These calculated values have been blurred a little, so none is exact

crystal  symmetry  case  functional  remark  result
alpha-Al2O3  No. 167  V_Al center  approximate HSE  v_Al(+3) can rearrange into a lower defect; the host may rearrange around v_Al(+3); v_Al(+2) can rearrange into a lower defect; the host may rearrange around v_Al(+2); v_Al can rearrange into a lower defect  trap level Et − Ev (+3/+2) -0.17 eV
4H-SiC  -  Ga_Si–Sc_Si pair  approximate HSE  -  trap level Et − Ev (0/−1) 0.33 eV
HfZrO4  No. 7  C_O–F_O pair, ordered mixed crystal  approximate HSE  the host may rearrange around C_O–F_O(+5)  trap level Et − Ev (+5/+3) 3.14 eV